Surrogate-model predictions

We ran ML-estimated HSE06 on the 1NN complex of Si at a site normally held by C with Au on the C sublattice in 4H-SiC (remark: shallow levels aren't counted) and found that its thermodynamic charge transition level (-1/-2) from the valence band is 2.7 eV.
When Ga replacing a B atom next to interstitial Cl in BN [F-43m] is calculated with ML-predicted HSE06 (remark: shallow levels aren't counted), the thermodynamic charge transition level (+1/0) from the valence band is 3.52 eV.
We ran surrogate HSE06 on interstitial Fe next to interstitial O in monoclinic HfO2 [P21/c] (remark: shallow levels aren't counted) and found that its transition level above valence band (+3/+2) is 1.35 eV.
When Ge on the Si site paired with Se at an O site in α-quartz SiO2 [P3221] is calculated with surrogate HSE06 (remark: shallow levels aren't counted), the ε(0/-1) referenced to the valence band edge is 6.79 eV.
When a complex of fluorine at an arsenic site and an In_Ga substitution in zinc-blende GaAs [F-43m] is calculated with surrogate HSE06 (remark: shallow levels aren't counted), the transition level above valence band (0/-2) is 1.29 eV.
We ran ML-HSE06 on Cl occupying one O site in the first coordination shell of an interstitial Fe atom in rhombohedral perovskite LaAlO3 (remark: shallow levels aren't counted) and found that its transition level above valence band (+4/+3) is 1.23 eV.
When an interstitial Co atom adjacent to an extra Co atom between lattice sites in diamond cubic Si is calculated with surrogate HSE06 (remark: shallow levels aren't counted), the ε(+1/0) − E_V is 0.77 eV.
When B on the Zr sublattice directly beside one F atom in an interstitial position in monoclinic ZrO2 [P21/c] is calculated with ML-predicted HSE06 (remark: shallow levels aren't counted), the 0/-2 level relative to the VBM is 1.83 eV.
When a Mn interstitial defect complexed with a vanadium interstitial defect in α-Al₂O₃ is calculated with estimated HSE06 hybrid DFT (remark: shallow levels aren't counted), the transition level above valence band (+2/+1) is 5.04 eV.
We ran ML-predicted HSE06 on the nearest-neighbour configuration of the Mo-on-Ga substitution and Te occupying one O site in β-Ga2O3 (remark: shallow levels aren't counted) and found that its +3/+2 level relative to the VBM is 1.39 eV.
When a complex of C occupying one Ge site and an extra F atom between lattice sites at nearest-neighbour separation in rutile GeO2 [P42/mnm] is calculated with ML-predicted HSE06 (remark: shallow levels aren't counted), the location of ε(0/-1) above the valence band edge is 1.59 eV.
When the As_W-Nb_W pair in 2H-WS2 [P63/mmc] is calculated with ML-predicted HSE06 (remark: shallow levels aren't counted), the transition level for -1/-2 relative to the VBM is 0.7 eV.
When a complex of Na substituting for Zr and Zr on the O site in zircon, ZrSiO4 is calculated with estimated HSE06 (remark: shallow levels aren't counted), the transition level above valence band (+1/-1) is 3.54 eV.
We ran ML-predicted HSE06 on Cu on In's site next to interstitial Mn in c-In2O3 (remark: shallow levels aren't counted) and found that its thermodynamic charge transition level (+3/+2) from the valence band is 0.65 eV.
We ran ML-predicted HSE06 on the nearest-neighbour pair of Sr at a site normally held by Ga and substitutional Sn on the Ga site in crystalline InGaZnO4, with Ga and Zn ordered in rows (remark: shallow levels aren't counted) and found that its transition level above valence band (+2/+1) is 0.14 eV.
We ran ML-predicted HSE06 on tungsten substituting for aluminum beside tantalum in place of one aluminum atom in wurtzite AlN (remark: shallow levels aren't counted) and found that its ε(+2/+1) − E_V is 3.19 eV.